Rough figures, taken from calculations and perturbed at random.

According to approximate r²SCAN, the (0/1-) CTL above the VBM for an oxygen-for-phosphorus substitution ($\mathrm{O_{P}}$) in gallium phosphide equals 1.1 eV.
The approximate HSE06 result for the (0/1-) CTL above the VBM of a nitrogen-for-oxygen substitution ($\mathrm{N_{O}}$) in rutile germanium dioxide is 2.2 eV.
Evaluating the (0/1-) CTL above the VBM for a magnesium-for-aluminum substitution neighboring a titanium-for-aluminum substitution ($\mathrm{Mg_{Al}}$–$\mathrm{Ti_{Al}}$) in sapphire (alumina) with approximate PBE0 gives 4.71 eV.
Within approximate HSE06, the (1+/0) CTL above the VBM for Mg on Al's site next to Si on Al's site in rhombohedral LaAlO3 (R-3c) comes to -0.22 eV.
The (1-/2-) CTL above the VBM obtained with approximate r²SCAN for an arsenic-for-silicon substitution neighboring an oxygen vacancy ($\mathrm{As_{Si}}$–$\mathrm{V_{O}}$) in α-quartz silica (remark: at or just beyond a band edge in HSE06) is 6.92 eV.
